compound  method  remark  result
Na0.5K0.5TaO3/AgNbO3 heterojunction, (001) orientation, at the in-plane lattice constant of LaInO3  an ML model of a dielectric-dependent hybrid with spin–orbit coupling  this method failed a lab check  VBO (K0.5Na0.5TaO3 − AgNbO3) -0.64 eV
NaSbO3/BiInO3 heterojunction, (001) orientation, at the in-plane lattice constant of Ba0.5Sr0.5TiO3  an ML model of a dielectric-dependent hybrid with spin–orbit coupling  this method failed a lab check  VBO (NaSbO3 − BiInO3) -1.48 eV
CaSn0.5Ti0.5O3/BaSnO3 on CaTiO3(001)  an ML model of a dielectric-dependent hybrid with spin–orbit coupling  this method failed a lab check  VBO (CaSn0.5Ti0.5O3 − BaSnO3) 0.19 eV
KNb0.75Sb0.25O3/LaSc0.75Y0.25O3 on LaScO3(001)  an ML model of a dielectric-dependent hybrid with spin–orbit coupling  this method failed a lab check  VBO (KNb0.75Sb0.25O3 − LaSc0.75Y0.25O3) 0.01 eV
BaTi0.5Zr0.5O3/NaSb0.5Ta0.5O3 heterojunction, (001) orientation, at the in-plane lattice constant of KTa0.5Nb0.5O3  an ML model of a dielectric-dependent hybrid with spin–orbit coupling  this method failed a lab check  VBO (BaZr0.5Ti0.5O3 − NaTa0.5Sb0.5O3) 0.40 eV
β-Ga1.25Al0.75O3/β-Al1.25In0.5Ga0.25O3 heterojunction, (001) orientation, at the in-plane lattice constant of β-Al0.5Ga1.5O3  an ML model of a dielectric-dependent hybrid with spin–orbit coupling  this method failed a lab check  VBO (β-Al0.75Ga1.25O3 − β-Al1.25In0.5Ga0.25O3) -0.04 eV
CaTiO3/AgSb0.75Ta0.25O3 heterojunction, (001) orientation, at the in-plane lattice constant of KTaO3  an ML model of a dielectric-dependent hybrid with spin–orbit coupling  this method failed a lab check  VBO (CaTiO3 − AgTa0.25Sb0.75O3) -0.40 eV
PbSn0.75Zr0.25O3/BiY0.5Al0.5O3 heterojunction, (001) orientation, at the in-plane lattice constant of YInO3  an ML model of a dielectric-dependent hybrid with spin–orbit coupling  this method failed a lab check  VBO (PbZr0.25Sn0.75O3 − BiAl0.5Y0.5O3) 0.04 eV
AgNb0.5Sb0.5O3/NaNbO3 on PrScO3(001)  an ML model of a dielectric-dependent hybrid with spin–orbit coupling  this method failed a lab check  VBO (AgNb0.5Sb0.5O3 − NaNbO3) 0.26 eV
β-Ga1.5Al0.5O3/β-Ga0.75Al1.25O3 heterojunction, (−201) orientation, at the in-plane lattice constant of β-Ga2O3  an ML model of a dielectric-dependent hybrid with spin–orbit coupling  this method failed a lab check  VBO (β-Al0.5Ga1.5O3 − β-Al1.25Ga0.75O3) 0.25 eV
BiScO3/KNbO3 on K0.5Ag0.5TaO3(001)  an ML model of a dielectric-dependent hybrid with spin–orbit coupling  this method failed a lab check  VBO (BiScO3 − KNbO3) 0.71 eV
β-In0.5Al1.5O3/β-Al0.75In0.5Ga0.75O3 heterojunction, (010) orientation, at the in-plane lattice constant of β-Ga2O3  an ML model of a dielectric-dependent hybrid with spin–orbit coupling  this method failed a lab check  VBO (β-Al1.5In0.5O3 − β-Al0.75In0.5Ga0.75O3) -0.27 eV
KSb0.75Nb0.25O3/LaY0.25Lu0.75O3 heterojunction, (001) orientation, at the in-plane lattice constant of Y0.5Bi0.5Sc0.25Lu0.75O3  an ML model of a dielectric-dependent hybrid with spin–orbit coupling  this method failed a lab check  VBO (KNb0.25Sb0.75O3 − LaLu0.75Y0.25O3) -0.72 eV
β-Ga1.75In0.25O3/β-In0.5Al1.5O3 heterojunction, (010) orientation, at the in-plane lattice constant of β-Al2O3  an ML model of a dielectric-dependent hybrid with spin–orbit coupling  this method failed a lab check  VBO (β-In0.25Ga1.75O3 − β-Al1.5In0.5O3) 0.24 eV
β-Ga1.25Al0.75O3/β-Al0.5In0.25Ga1.25O3 heterojunction, (001) orientation, at the in-plane lattice constant of β-Al1.5In0.25Ga0.25O3  an ML model of a dielectric-dependent hybrid with spin–orbit coupling  this method failed a lab check  VBO (β-Al0.75Ga1.25O3 − β-Al0.5In0.25Ga1.25O3) -0.16 eV
LaGaO3/LaInO3 heterojunction, (001) orientation, at the in-plane lattice constant of PbSnO3  an ML model of a dielectric-dependent hybrid with spin–orbit coupling  this method failed a lab check  VBO (LaGaO3 − LaInO3) -0.12 eV